Estimates, from a fitted model

ML-estimated highest Γ-point phonon frequency [cm⁻¹]
Ba2SrCrO6: 880
NaAg(CGa)₂: 1000
Sr₂MnGaO₃.₂F₂.₈: 680
Dy2RhC2: 870
MnNi₂O₄: 650
Be₀.₁Zn₀.₉Te: 380
Na₂Tl₂B₁₀S₁₇: 970
Rb₃EuCl₆: 250
LaI₂.₄Cl₀.₆: 190
BaNdGdO4: 590
MgK₂InF₇: 580
Co2O3: 670
YRhO₃: 640
Ti₀.₀₄₄₅Fe₀.₉₇Te₀.₈₄₅₅Pb₂O₆: 720
YbAsS₄: 440
Ga0.21As1.79Te0.3: 270
Mn₃Mg₂O₈: 690
SBi: 250
Na₂Li₃Mg₂Au₃F₁₈: 620
Fe4Bi2S9: 400
K4SiAgP3: 570
PrInCo₂ (space group Fm3̄m): 240
LuAsSe4: 280
Y₄In₂Se₉: 240
CaAl: 290
Sb₁.₈Ru₀.₂PbO₆: 750
Ba₂Ta₂Pt₂O₁₁: 800
La3Sb5O12: 710
YCr₃(BO₃)₄ (yttrium chromium borate): 1300
Hf₀.₇₂Zr₀.₂₈SiO₄: 1000
Hf₀.₃Zr₀.₇SiO₄: 1000
Y₀.₈Nd₀.₂Sr₂Cu₄O₈: 620